an ML model of a dielectric-dependent hybrid + SOC gives Sr0.5Ca0.5TiO3/NaTa0.75Nb0.25O3 on KTa0.5Nb0.5O3(001) (remark: this method failed a lab check) a conduction band lineup (NaTa0.75Nb0.25O3 measured from Sr0.5Ca0.5TiO3) of -0.1 eV. an ML model of a dielectric-dependent hybrid + SOC gives β-(AlxGa1−x)2O3 (x = 0.625)/β-AlxIn1−xGaO3 (x = 0.75) (substrate: β-Ga2O3(001)) (remark: this method failed a lab check) a conduction band lineup (β-Al0.75In0.25GaO3 measured from β-Al1.25Ga0.75O3) of -0.7 eV. an ML model of a dielectric-dependent hybrid + SOC gives β-Ga2O3/β-(AlxGa1−x)2O3 (x = 0.625) (substrate: β-In0.25Ga1.75O3(001)) (remark: this method failed a lab check) a conduction band lineup (β-Al1.25Ga0.75O3 measured from β-Ga2O3) of 1.0 eV. an ML model of a dielectric-dependent hybrid + SOC predicts that BiLuO3/CaHfO3 on LSAT(001) (remark: this method failed a lab check) has a conduction band lineup (CaHfO3 measured from BiLuO3) of 1.7 eV. an ML model of a dielectric-dependent hybrid + SOC predicts that β-Al0.25In0.25Ga1.5O3/β-In0.25Ga1.75O3 on β-Al0.25In0.25Ga1.5O3(010) (remark: this method failed a lab check) has a conduction band lineup (β-In0.25Ga1.75O3 measured from β-Al0.25In0.25Ga1.5O3) of -0.2 eV. an ML model of a dielectric-dependent hybrid + SOC gives CaSnxTi1−xO3 (x = 0.75)/LaScO3 (substrate: Sr0.5Pb0.5ZrO3(001)) (remark: this method failed a lab check) a conduction band lineup (LaScO3 measured from CaSn0.75Ti0.25O3) of 1.7 eV. an ML model of a dielectric-dependent hybrid + SOC gives NaTaxNb1−xO3 (x = 0.75)/BaxCa1−xTiO3 (x = 0.5) (substrate: La0.5Y0.5Sc0.5Lu0.5O3(001)) (remark: this method failed a lab check) a conduction band lineup (Ba0.5Ca0.5TiO3 measured from NaTa0.75Nb0.25O3) of -0.2 eV. an ML model of a dielectric-dependent hybrid + SOC gives BaxSr1−xHfO3 (x = 0.5)/NaTaO3 (substrate: PrScO3(001)) (remark: this method failed a lab check) a conduction band lineup (NaTaO3 measured from Ba0.5Sr0.5HfO3) of -1.7 eV. an ML model of a dielectric-dependent hybrid + SOC predicts that BaxPb1−xZrO3 (x = 0.5)/LaAlxY1−xO3 (x = 0.5) (substrate: LaLuO3(001)) (remark: this method failed a lab check) has a conduction band lineup (LaAl0.5Y0.5O3 measured from Ba0.5Pb0.5ZrO3) of 1.9 eV. an ML model of a dielectric-dependent hybrid + SOC predicts that SrZr0.25Sn0.75O3/PbTiO3 on PrScO3(001) (remark: this method failed a lab check) has a conduction band lineup (PbTiO3 measured from SrZr0.25Sn0.75O3) of -1.4 eV. an ML model of a dielectric-dependent hybrid + SOC gives β-(AlxGa1−x)2O3 (x = 0.625)/β-Al0.75In0.5Ga0.75O3 (substrate: β-Al0.25In0.25Ga1.5O3(010)) (remark: this method failed a lab check) a conduction band lineup (β-Al0.75In0.5Ga0.75O3 measured from β-Al1.25Ga0.75O3) of -1.3 eV. an ML model of a dielectric-dependent hybrid + SOC predicts that KTaO3/Sr0.5Pb0.5Zr0.5Sn0.5O3 (substrate: LSAT(001)) (remark: this method failed a lab check) has a conduction band lineup (Sr0.5Pb0.5Zr0.5Sn0.5O3 measured from KTaO3) of 1.3 eV. an ML model of a dielectric-dependent hybrid + SOC gives BaGeO3/KxNa1−xNbO3 (x = 0.5) (substrate: SrHf0.25Ti0.75O3(001)) (remark: this method failed a lab check) a conduction band lineup (K0.5Na0.5NbO3 measured from BaGeO3) of 1.1 eV. an ML model of a dielectric-dependent hybrid + SOC predicts that La0.5Y0.5Al0.75In0.25O3/KNbO3 (substrate: Ba0.5Pb0.5Sn0.5Ti0.5O3(001)) (remark: this method failed a lab check) has a conduction band lineup (KNbO3 measured from La0.5Y0.5Al0.75In0.25O3) of -3.4 eV. an ML model of a dielectric-dependent hybrid + SOC predicts that β-(AlxGa1−x)2O3 (x = 0.375)/β-Al0.5In0.25Ga1.25O3 (substrate: β-Al1.25In0.25Ga0.5O3(−201)) (remark: this method failed a lab check) has a conduction band lineup (β-Al0.5In0.25Ga1.25O3 measured from β-Al0.75Ga1.25O3) of -0.3 eV. an ML model of a dielectric-dependent hybrid + SOC gives BaxSr1−xTiO3 (x = 0.5)/LaAlxGa1−xO3 (x = 0.5) (substrate: BiScO3(001)) (remark: this method failed a lab check) a conduction band lineup (LaAl0.5Ga0.5O3 measured from Ba0.5Sr0.5TiO3) of 1.9 eV. an ML model of a dielectric-dependent hybrid + SOC predicts that KNbO3/PbSnO3 (substrate: Ba0.5Pb0.5Hf0.75Ge0.25O3(001)) (remark: this method failed a lab check) has a conduction band lineup (PbSnO3 measured from KNbO3) of 0.5 eV. an ML model of a dielectric-dependent hybrid + SOC predicts that β-(AlxGa1−x)2O3 (x = 0.375)/β-AlxIn1−xGaO3 (x = 0.5) (substrate: β-In0.25Ga1.75O3(010)) (remark: this method failed a lab check) has a conduction band lineup (β-Al0.5In0.5GaO3 measured from β-Al0.75Ga1.25O3) of -0.8 eV. an ML model of a dielectric-dependent hybrid + SOC gives NaSbO3/SrSnxTi1−xO3 (x = 0.5) (substrate: Ba0.5Pb0.5ZrO3(001)) (remark: this method failed a lab check) a conduction band lineup (SrSn0.5Ti0.5O3 measured from NaSbO3) of 2.5 eV. an ML model of a dielectric-dependent hybrid + SOC gives Y0.5Bi0.5Al0.25In0.75O3/BaTiO3 (substrate: Sr0.5Pb0.5HfO3(001)) (remark: this method failed a lab check) a conduction band lineup (BaTiO3 measured from Y0.5Bi0.5Al0.25In0.75O3) of -1.4 eV. an ML model of a dielectric-dependent hybrid + SOC gives SrZrxTi1−xO3 (x = 0.5)/PbSnO3 (substrate: YScO3(001)) (remark: this method failed a lab check) a conduction band lineup (PbSnO3 measured from SrZr0.5Ti0.5O3) of -0.7 eV. an ML model of a dielectric-dependent hybrid + SOC predicts that KTaO3/KxAg1−xNbO3 (x = 0.5) (substrate: NdGaO3(001)) (remark: this method failed a lab check) has a conduction band lineup (K0.5Ag0.5NbO3 measured from KTaO3) of -0.6 eV. an ML model of a dielectric-dependent hybrid + SOC predicts that β-AlGaO3/β-AlxIn1−xGaO3 (x = 0.75) (substrate: β-Al1.5In0.25Ga0.25O3(001)) (remark: this method failed a lab check) has a conduction band lineup (β-Al0.75In0.25GaO3 measured from β-AlGaO3) of -0.5 eV. an ML model of a dielectric-dependent hybrid + SOC gives Ca0.5Pb0.5SnO3/LaGa0.5In0.5O3 on LaScO3(001) (remark: this method failed a lab check) a conduction band lineup (LaGa0.5In0.5O3 measured from Ca0.5Pb0.5SnO3) of 1.2 eV.